These calculated values have been blurred a little, so none is exact.

Here the (2+/0) CTL above the VBM for the H–Ga complex (Hᵢ–Ga_Zn) in InGaZnO₄ (IGZO) (P2/m, ordered alloy) (remark: at or just beyond a band edge in HSE06) is given by approximate HSE06 as about 3.06 eV.
The (2+/1+) CTL above the VBM for the vacancy–Y complex (Vac_Al–Y_Al) in sapphire (aluminum oxide) (remark: Y_Al–v_Al(+2) can rearrange into a lower defect; the host may rearrange around Y_Al–v_Al(+2); Y_Al–v_Al(+1) can rearrange into a lower defect; the host may rearrange around Y_Al–v_Al(+1); Y_Al–v_Al can rearrange into a lower defect), according to approximate PBE0, is 1.3 eV.
When the H–C complex (Hᵢ–C_O) in monoclinic hafnia (remark: C_O–H_i(+5) may not be converged) is treated with approximate HSE06, the (5+/3+) CTL above the VBM is about 1.76 eV.
This section concerns the Y–Sc complex (Y_Al–Sc_Al) in AlN (aluminum nitride), whose (1+/0) CTL above the VBM in approximate r2SCAN is -0.67 eV.
Note on Au on Si's site next to interstitial Fe in diamond cubic Si (Fd-3m): (0/1-) CTL above the VBM with approximate HSE06 is 0.4 eV.
